Estimated by a model fitted to DFT

C2/m TaAs2(10-1) on Fm-3m Cu(100)
functional: surrogate r2SCAN+rVV10
ideal work of separation (W_sep): 2.05 J m⁻²

La(001)–TiSi(110) (FeB structure) interface
functional: surrogate r2SCAN+rVV10
remark: this method has passed no lab check, and failed one on pairs that react
separation work: 2.33 J m⁻²

cubic YIr2(100)/TaN(10-11) [P-62m] stack
functional: surrogate r2SCAN+rVV10
ideal work of separation (W_sep): 3.48 J m⁻²

tetragonal ZrAl3(101)/orthorhombic ThSe2(001) stack
functional: surrogate r2SCAN+rVV10
remark: this method failed a lab check: work of separation
ideal work of separation (W_sep): 1.44 J m⁻²

I41/amd Sn(110) on Fd-3m YIr2(110)
functional: surrogate r2SCAN+rVV10
ideal work of separation (W_sep): 3.09 J m⁻²

tetragonal TaMoN(001)/L12 Ni3Si(100) stack
functional: surrogate r2SCAN+rVV10
ideal work of separation (W_sep): 3.1 J m⁻²

cubic NbO(100)/orthorhombic AuSn4(010) stack
functional: surrogate r2SCAN+rVV10
ideal work of separation (W_sep): 2.06 J m⁻²

hexagonal CrSb(10-10)/TaN(10-10) [P-6m2] stack
functional: surrogate r2SCAN+rVV10
ideal work of separation (W_sep): 1.91 J m⁻²